# Output of a DFT surrogate for known or invented materials (not calculations)

[an ML model of a learned potential] a-Si-Y-O (cation ratio Si:Y = 93:7): density = 2.3 g/cm^3
[an ML model of a learned potential] a-Si₁₅.₅Mg₁₅.₁Sc₁₂.₅O₄₁N₁₅.₉: density = 3.1 g/cm^3
[an ML model of a learned potential] a-Se-Si-S-Ge (13 at.% Si, 10 at.% S and 4 at.% Ge, balance Se): density = 3.5 g/cm^3
[an ML model of a learned potential] a-Te-As-Sb-Ga (27 at.% As, 15 at.% Sb and 7 at.% Ga, balance Te): density = 5.6 g/cm^3
[an ML model of a learned potential] a-S-As-Ga (38 at.% As and 16 at.% Ga, balance S): density = 3.5 g/cm^3
[an ML model of a learned potential] a-Si-Mg-O (cation ratio Si:Mg = 77:23): density = 2.3 g/cm^3
[an ML model of a learned potential] a-Te-As-Ge (32 at.% As and 17 at.% Ge, balance Te): density = 5.2 g/cm^3
[an ML model of a learned potential] a-Si-Sr-O (cation ratio Si:Sr = 83:17): density = 2.6 g/cm^3
[an ML model of a learned potential] a-Si₂₈.₆La₅.₆Sc₃.₄O₄₅.₅N₁₆.₈: density = 3.3 g/cm^3
[an ML model of a learned potential] amorphous aluminum magnesium tantalum oxide (Al₀.₄₉Mg₀.₃₆Ta₀.₁₅O₁.₄₇): density = 4.1 g/cm^3
[an ML model of a learned potential] amorphous Sb26Se74: density = 5.0 g/cm^3
[an ML model of a learned potential] amorphous Si29Se71: density = 3.1 g/cm^3
[an ML model of a learned potential] amorphous Se49Y27Al24 oxynitride with 31% N: density = 4.3 g/cm^3
[an ML model of a learned potential] a-Si₁₅Al₁₂.₃Y₁₁.₂O₅₄.₁N₇.₄: density = 3.5 g/cm^3
[an ML model of a learned potential] a-Sr₂₉.₇Mg₂₂.₄O₃₉.₈N₈.₂: density = 3.9 g/cm^3
[an ML model of a learned potential] a-Si-Mg-Al-O (cation ratio Si:Mg:Al = 79:13:8): density = 2.3 g/cm^3